Predictions of a model fitted to DFT for real and hypothetical materials (not calculations):

Task: estimate the ML-DFT-r2SCAN result for orthorhombic Zr5Mg3 in No. 55.
Answer: bare plasma frequency ωpl 2.24 eV

Task: estimate the ML-DFT-r2SCAN result for TiOs on 3C-SiC(110).
Answer: interfacial energy σ 2.18 J m-2

Q: What does ML-DFT-r2SCAN give for V_Ga^0 in tetragonal LuGa4 in No. 139 (Ga-rich)?
A: The formation energy is -0.08 eV.

Task: estimate the ML-DFT-r2SCAN result for non-crystalline Mg–Co–B (81 at.% Mg, 3 at.% Co and 16 at.% B) (remark: a learned potential made the glass; the modulus is about 15% above a fully relaxed glass's).
Answer: elastic modulus 44.0 GPa

Task: estimate the ML-r2SCAN with HSE06 band edges result for Li_Sr in triclinic Sr16MoSi7O32 in No. 1 (defect formation energy minimized over growth conditions) (remark: further charges may be stable).
Answer: formation energy for EF in the middle of the band gap 0.21 eV

Q: What does ML-r2SCAN+rVV10 give for the (010) facet of monoclinic Mg2P2Se6 in No. 7?
A: The ionization potential is 6.05 eV.

Q: What does ML-r2SCAN+rVV10 give for tetragonal MgGaAlSnAs4 in No. 82?
A: The predicted band-gap energy is 1.17 eV.

Q: What does ML-r2SCAN+U give for Ag2WF6 in P3m1?
A: The CBM effective mass is 0.71 m_0.